## Ti$_2$CCl$_2$/monolayer TiS$_3$ junction
ML-r2SCAN+rVV10 with HSE06 band edges results
remark: this method failed a lab check
n-type Schottky barrier height: 0.33 eV

## PdBi$_2$/monolayer BiOBr junction
ML-r2SCAN+rVV10 with HSE06 band edges results
remark: this method failed a lab check
n-type Schottky barrier height: -0.44 eV

## Ta$_2$Se/monolayer MoSi$_2$N$_4$ junction
ML-r2SCAN+rVV10 with HSE06 band edges results
remark: this method failed a lab check
n-type Schottky barrier height: 0.29 eV

## Cr(110)/monolayer Bi$_2$Se$_3$ junction
ML-r2SCAN+rVV10 with HSE06 band edges results
remark: this method failed a lab check
n-type Schottky barrier height: -0.47 eV

## Y(10$\bar{1}$0)/monolayer phosphorene junction
ML-r2SCAN+rVV10 with HSE06 band edges results
remark: this method failed a lab check
n-type Schottky barrier height: 0.88 eV

## Mo(111)/monolayer PtS$_2$ junction
ML-r2SCAN+rVV10 with HSE06 band edges results
remark: this method failed a lab check
n-type Schottky barrier height: 1.74 eV

## AuAl$_2$(111)/monolayer MoSSe (Se side down) junction
ML-r2SCAN+rVV10 with HSE06 band edges results
remark: this method failed a lab check
n-type Schottky barrier height: 0.73 eV

## AuAl$_2$(111)/monolayer BiOBr junction
ML-r2SCAN+rVV10 with HSE06 band edges results
remark: this method failed a lab check
n-type Schottky barrier height: -0.49 eV